The following values are all machine-learning estimates of the named functional's results, rather than calculations or measurements. Some random noise has been added.

Question: For the complex formed by a substitutional Zr atom and a substitutional Zr atom in diamond-cubic Ge (Fd-3m), what is the pairing energy for neutral pair from neutral constituents (energy cost of separating the pair) in estimated HSE06? Answer: about 1.8 eV.
Estimated E_bind (neutral pair from neutral constituents, positive if bound) for a vacancy of Ge next to Co on Ge's site in zinc-blende SiGe (F-43m, an ordered alloy) (estimated HSE06): 0.1 eV.
For Fe on Ge's site next to Zr on Si's site in zinc-blende SiGe (F-43m, an ordered alloy), the association energy for neutral defects (positive = bound) at the estimated HSE06 level of theory is about 1.7 eV.
The estimated HSE06 result for the interstitial-to-cluster binding energy of the Nb_i defect attached to the dopant-decorated vacancy As4V in diamond cubic Si (Fd-3m) (remark: all defects neutral) is about 1.26 eV.
Estimated HSE06 puts the binding energy of the complex (neutral pair from neutral constituents, energy released on pairing) for a substitutional lanthanum dopant adjacent to a substitutional titanium dopant (LaGe–TiGe) in Ge at 2.47 eV.
Density functional theory with estimated HSE06 puts the pair binding energy (neutral defects, positive = bound) for a complex of C in an interstitial position and substitutional N on the Si site (C_i–N_Si) in zinc blende Si0.5Ge0.5 (ordered alloy) at about 3.0 eV.
With exchange and correlation described by estimated HSE06, the binding energy (positive = bound) for neutral pair from neutral constituents for the silver–chromium complex (AgSi–CrSi) in zinc blende Si0.5Ge0.5 (an ordered alloy) is 0.7 eV.
What does estimated HSE06 give for the pairing energy for neutral defects (isolated defects minus complex) of the platinum–bromine complex ($\mathrm{Pt_{Ge}}$–$\mathrm{Br_{Si}}$) in zinc-blende SiGe (chemically ordered alloy)? 1.46 eV.
